formula, space group, functional, efficiency of an ideal solar cell 0.5 μm thick by direct absorption [%]
Mg2ZnWO6, R3, ML-r2SCAN shifted to the HSE06 gap, 0
SrThN2, R-3m, ML-r2SCAN shifted to the HSE06 gap+SOC, 24